# A fitted model's guesses for possibly hypothetical materials (not calculations)

- YP2Al (Fm-3m), neutral P vacancy, P-rich: ML-r2SCAN ΔEf 1.32 eV